Q: What does ML-DFT-r2SCAN give for the interchange of one Cu atom and one Pt atom in Mg2PtCu in No. 123 (charge: 0)?
A: The formation energy of a close antisite pair is 0.18 eV.

Task: estimate the ML-r2SCAN+rVV10 result for a-Ge29Sb20Te13S38 (at.%) (remark: a learned potential made the glass).
Answer: energy of formation -0.10 eV/atom

Q: What does ML-r2SCAN+rVV10 with HSE06 band edges give for a K2Pt (111) [Fm-3m]/Rb2CaH4 (001) [I4/mmm] stack?
A: The valence band lineup (K2Pt measured from Rb2CaH4) is 1.63 eV.

Task: estimate the ML-DFT-r2SCAN result for a (1-12)-oriented surface of FeYB2N4 in No. 1.
Answer: surface energy per unit area 1.50 J m-2

Task: estimate the ML-DFT-r2SCAN result for crystalline Ta3ScN4 on amorphous Al2O3 with 4.5 O/nm² between them (remark: a learned potential made the glass; this method failed a lab check).
Answer: gate electrode EWF 4.79 eV

Q: What does ML-DFT-r2SCAN give for a neutral Au vacancy (V_Au) in CuAu2Si4 in No. 70 (Au-rich)?
A: The defect formation energy is 1.09 eV.

Q: What does ML-DFT-r2SCAN give for VInZn4 in No. 182?
A: The incompressibility is 92 GPa.

Q: What does ML-r2SCAN+rVV10 give for a neutral Se vacancy in Y3BiSe6 in P21/m (Se-rich)?
A: The defect formation energy is 2.39 eV.